La12Fe3Sn4Ir in P4/mmm | ML-DFT (r2SCAN) | orientation-averaged linear expansion coefficient α(300 K) 10 10⁻⁶/K
Sr3P14 in P21/c | ML-DFT (r2SCAN) | orientation-averaged linear expansion coefficient α(300 K) 19 10⁻⁶/K
BaInGe in P63/mmc | ML-DFT (r2SCAN) | orientation-averaged linear expansion coefficient α(300 K) 16 10⁻⁶/K
PdIn2 in Fm-3m | ML-DFT (r2SCAN) | orientation-averaged linear expansion coefficient α(300 K) 14 10⁻⁶/K
BaV4O6 in P4/mmm | ML-DFT (r2SCAN) | orientation-averaged linear expansion coefficient α(300 K) 8 10⁻⁶/K
ScCoAs in Pnma | ML-r2SCAN, quasi-harmonic to first order | r2SCAN-calculated average linear thermal expansivity at T = 300 K 12 10⁻⁶/K
ScSbMn3Co in P213 | ML-r2SCAN, quasi-harmonic to first order | r2SCAN-calculated average linear thermal expansivity at T = 300 K 15 10⁻⁶/K
BaInPdRh in Fm-3m | ML-r2SCAN, quasi-harmonic to first order | r2SCAN-calculated average linear thermal expansivity at T = 300 K 17 10⁻⁶/K
MgGa2TiO6 in P2/c | ML-DFT (r2SCAN) | orientation-averaged linear expansion coefficient α(300 K) 7 10⁻⁶/K
Bi6Li23 in Fm-3m | ML-r2SCAN, quasi-harmonic to first order | r2SCAN-calculated average linear thermal expansivity at T = 300 K 33 10⁻⁶/K
HfGa8C7 in R-3m | ML-DFT (r2SCAN) | orientation-averaged linear expansion coefficient α(300 K) 7 10⁻⁶/K
Y3TlC in Pm-3m | ML-r2SCAN, quasi-harmonic to first order | r2SCAN-calculated average linear thermal expansivity at T = 300 K 8 10⁻⁶/K
AgLiGa2Te4 in I-4 | ML-r2SCAN, quasi-harmonic to first order | r2SCAN-calculated average linear thermal expansivity at T = 300 K 9 10⁻⁶/K
ErTcC2 in Pnma | ML-r2SCAN, quasi-harmonic to first order | r2SCAN-calculated average linear thermal expansivity at T = 300 K 6 10⁻⁶/K
Ba2In5Ga2Sn2 in Amm2 | ML-DFT (r2SCAN) | orientation-averaged linear expansion coefficient α(300 K) 19 10⁻⁶/K
Al3NiOs4Au in P-42m | ML-r2SCAN, quasi-harmonic to first order | r2SCAN-calculated average linear thermal expansivity at T = 300 K 7 10⁻⁶/K
Ag2Au3In in R32 | ML-DFT (r2SCAN) | orientation-averaged linear expansion coefficient α(300 K) 21 10⁻⁶/K
BaCa2O3 in C2/m | ML-DFT (r2SCAN) | orientation-averaged linear expansion coefficient α(300 K) 14 10⁻⁶/K
Ta2WN in C2/m | ML-DFT (r2SCAN) | orientation-averaged linear expansion coefficient α(300 K) 5 10⁻⁶/K
Na3MnCr2Se6 in C2/m | ML-r2SCAN+rVV10 | orientation-averaged linear expansion coefficient α(300 K) 17 10⁻⁶/K
Fe8NH in P4/mmm | ML-DFT (r2SCAN) | orientation-averaged linear expansion coefficient α(300 K) 11 10⁻⁶/K
PbBiFeTiO6 in Imm2 | ML-DFT (r2SCAN) | orientation-averaged linear expansion coefficient α(300 K) 9 10⁻⁶/K
La4In4Te3WO24 in P21/c | ML-r2SCAN, quasi-harmonic to first order | r2SCAN-calculated average linear thermal expansivity at T = 300 K 6 10⁻⁶/K
C5H8ClN5O6 in R-3m | ML-r2SCAN, quasi-harmonic to first order | r2SCAN-calculated average linear thermal expansivity at T = 300 K 23 10⁻⁶/K
LiBaB3O6 in C2221 | ML-DFT (r2SCAN) | orientation-averaged linear expansion coefficient α(300 K) 11 10⁻⁶/K
VRe2Ni in Pbam | ML-r2SCAN, quasi-harmonic to first order | r2SCAN-calculated average linear thermal expansivity at T = 300 K 6 10⁻⁶/K
Ba2ThGeO6 in Fm-3m | ML-r2SCAN, quasi-harmonic to first order | r2SCAN-calculated average linear thermal expansivity at T = 300 K 9 10⁻⁶/K
Pb5Te4Se in I4/mmm | ML-DFT (r2SCAN) | orientation-averaged linear expansion coefficient α(300 K) 22 10⁻⁶/K
Tl7Sb5 in Cm | ML-r2SCAN+rVV10, quasi-harmonic to first order | r2SCAN-calculated average linear thermal expansivity at T = 300 K 19 10⁻⁶/K
orthorhombic barium indate | ML-DFT (r2SCAN) | orientation-averaged linear expansion coefficient α(300 K) 10 10⁻⁶/K
MgTa2ZnGa2O10 in P-1 | ML-DFT (r2SCAN) | orientation-averaged linear expansion coefficient α(300 K) 6 10⁻⁶/K
YSc3Ir2 in Pmc21 | ML-r2SCAN, quasi-harmonic to first order | r2SCAN-calculated average linear thermal expansivity at T = 300 K 10 10⁻⁶/K